Ta2Ga5Ge [Pbam] was studied in ML-DFT (r2SCAN), where its mean interband ε2 from 800 to 2500 nm equals 53.3. Within ML-r2SCAN+rVV10, Fr2LiAlBr6 [Fm-3m, cubic] is found to have a cohesive energy of 3.27 eV/atom.